Estimated by a model fitted to DFT

{"formula": "cubic GdSb(100) deposited on orthorhombic TaB(010)", "xc": "estimated r2SCAN+rVV10", "ideal work of separation [J/m²]": 2.94}
{"formula": "cubic Pt(100) deposited on tetragonal MoO2(100)", "xc": "estimated r2SCAN+rVV10", "ideal work of separation [J/m²]": 1.88}
{"formula": "trigonal Ta2N(10-10) deposited on orthorhombic Ni3B(011)", "xc": "estimated r2SCAN+rVV10", "ideal work of separation [J/m²]": 4.54}
{"formula": "cubic Si(100) deposited on rhombohedral Ga2O3(01-12)", "xc": "estimated r2SCAN+rVV10", "ideal work of separation [J/m²]": 2.1}
{"formula": "Pm-3m PdCu3(111) on Cmcm YSi(010)", "xc": "estimated r2SCAN+rVV10", "ideal work of separation [J/m²]": 2.87}
{"formula": "cubic NbIr3(110) deposited on cubic LaTe(100)", "xc": "estimated r2SCAN+rVV10", "ideal work of separation [J/m²]": 2.86}
{"formula": "film of CoAl(110) on BaO-terminated BaTiO3(001) (cubic perovskite type)", "xc": "estimated r2SCAN+rVV10", "remark": "this method failed a lab check: a work of adhesion's change between two substrates", "ideal work of separation [J/m²]": 0.81}
{"formula": "Cu(111) on Al2O3(100) (β-gallia structure)", "xc": "estimated r2SCAN+rVV10", "remark": "this method failed a lab check: a work of adhesion's change between two substrates", "ideal work of separation [J/m²]": 0.54}
{"formula": "Pnma Ni3B(010) on P63mc AlN(10-10)", "xc": "estimated r2SCAN+rVV10", "remark": "this method failed a lab check: work of separation", "ideal work of separation [J/m²]": 2.83}
{"formula": "orthorhombic CaAg(111) deposited on tetragonal CdAs2(110)", "xc": "estimated r2SCAN+rVV10", "remark": "this method failed a lab check: work of separation", "ideal work of separation [J/m²]": 1.59}
{"formula": "cubic Tl2PtCl6(110) deposited on cubic Ag2O(110)", "xc": "estimated r2SCAN+rVV10", "ideal work of separation [J/m²]": 0.71}
{"formula": "cubic NbN(100) deposited on tetragonal Co2B(101)", "xc": "estimated r2SCAN+rVV10", "ideal work of separation [J/m²]": 3.2}
{"formula": "hexagonal TaGe2(10-11) deposited on hexagonal Ru(10-11)", "xc": "estimated r2SCAN+rVV10", "ideal work of separation [J/m²]": 4.43}
{"formula": "Fm-3m CeO2(110) on Pbam Ca2SnO4(101)", "xc": "estimated r2SCAN+rVV10", "ideal work of separation [J/m²]": 1.46}
{"formula": "Pm-3m TbMg(100) on F-43m NiMnSb(100)", "xc": "estimated r2SCAN+rVV10", "ideal work of separation [J/m²]": 3.19}
{"formula": "cubic Ir(100) deposited on tetragonal InBi(001)", "xc": "estimated r2SCAN+rVV10", "ideal work of separation [J/m²]": 2.98}